Neural-network predictions.

K₂Sm₆InGaTe₁₃ (P2₁) by ML-r²SCAN+rVV10 -> ΔE_f -1.40 eV/atom
Ti₂Bi₂C (R-3m) by ML-DFT (r2SCAN) -> ΔE_f -0.54 eV/atom
LiScSe2 (R-3m) by ML-r²SCAN+rVV10 -> B_0 51.0 GPa
C16H13NO6W (P-1) by ML-r²SCAN+rVV10 -> valence-band hole effective mass 12.5 m0
barium manganese trioxide (Pnma), (1 2 0) surface plane by ML-r²SCAN+U -> surface energy γ 0.87 J m-2
RbGdAl₂Zn₂Ag₂Te₁₀ (C2/c), absolute temperature 300 K by ML-r²SCAN+rVV10 -> lattice thermal conductivity κ_pure of isotopically pure material 0.42 W/m·K
Nb₃O(PO₄)₃ (P2₁/m) by ML-r²SCAN+U -> predicted band gap E_g 0.70 eV
Au₈RuBi₂ (C2/m) by ML-DFT (r2SCAN) -> plasma energy 3.73 eV